Estimates, from a fitted model

For each compound: ML-estimated band gap [electron volts]; ML-estimated melting point [kelvin]; ML-estimated optical dielectric constant
Al₆Cd₃In₂S₁₅: 3.34, 1400, 4.9
Na0.85Li0.15AsS2: 2.23, 680, 5.6
Br₂CGd₂: 0.46, 1400, 7.4
BeOSSr: 4.30, 1700, 3.9
YBSO2: 4.13, 1500, 3.5
AlBi₂O₇TeTl: 3.11, 1100, 4.6
Zr₀.₀₇₆Sn₀.₈₇₄O: 1.85, 1200, 6.4
RbVAg₀.₈Li₁.₂S₄: 1.61, 960, 4.7
As₂Li₂O₇Pd: 2.40, 1100, 3.0
LaNdCd3P4: 0.70, 1500, 12
BiSCl₀.₆I₀.₄ (space group Pnma, orthorhombic): 1.70, 820, 9
Cs₃P₀.₉As₀.₁W₃O₁₃: 3.37, 1200, 3.5
Ba₃Dy₂O₅Cl₁.₂₅Br₀.₇₅: 4.83, 1900, 3.6
AgSe₂Tb: 1.69, 1400, 7.5
AsRbS₂: 2.41, 700, 4.4
CoAs₀.₇P₀.₃H₂O₅: 2.89, 890, 3.3
La₄Mg₃MoO₁₂: 3.17, 2000, 4.5
Cd₂.₈₅Zn₀.₁₅As₂: 0.29, 1000, 15
AgLu₀.₀₃Sc₀.₉₇Se₂: 1.36, 1400, 9
K₂AgSb₀.₉₉Sn₀.₀₁S₄: 2.20, 850, 4.6
Br₂O₁₁Sb₈: 2.86, 920, 5.0
Na₂.₉₄Li₀.₀₆FeP₂O₈: 2.52, 1100, 2.9
Zn₀.₉Y₀.₁O: 3.25, 1900, 3.7
Cd4Sb2Br3: 1.87, 770, 6.7